# Properties predicted by machine learning for materials that may not exist (not simulated directly)

Rh(111)/Ta2O5(100) stack by ML-r2SCAN+rVV10 (remark: this method failed a lab check) → work of separation 1.27 J/m²
K(110)/YF3(001) stack by ML-r2SCAN+rVV10 (remark: this method failed a lab check) → work of separation 0.53 J/m²
Cr(110)/NiSi2(110) stack by ML-r2SCAN+rVV10 (remark: this method failed a lab check) → work of separation 3.90 J/m²
CoAl(110)/LiTaO3(10−10) stack by ML-r2SCAN+rVV10 (remark: this method failed a lab check) → work of separation 1.23 J/m²
Ni(111)/SrF2(111) stack by ML-r2SCAN+rVV10 (remark: this method failed a lab check) → work of separation 0.55 J/m²
Pb(001)/TaN-ended Ta2N(10−11) stack by ML-r2SCAN+rVV10 (remark: this method failed a lab check) → work of separation 1.33 J/m²
Al(111)/ZrC(001) stack by ML-r2SCAN+rVV10 (remark: this method failed a lab check) → work of separation 2.09 J/m²
Fe(110) on OsO2(110) (rutile structure) by ML-r2SCAN+rVV10 (remark: this method failed a lab check) → work of separation 3.38 J/m²
Ir(001)/LiYF4(101) stack by ML-r2SCAN+rVV10 (remark: this method failed a lab check) → work of separation 0.56 J/m²
AgMg(110)/ZnO(11−20) stack by ML-r2SCAN+rVV10 (remark: this method failed a lab check) → work of separation 1.53 J/m²
Li(110) on Nb2O5(110) (B-type pentoxide structure) by ML-r2SCAN+rVV10 (remark: this method failed a lab check) → work of separation 2.21 J/m²
Sr(001) on MoN-ended MoN(11−20) (δ-MoN structure) by ML-r2SCAN+rVV10 (remark: this method failed a lab check) → work of separation 2.00 J/m²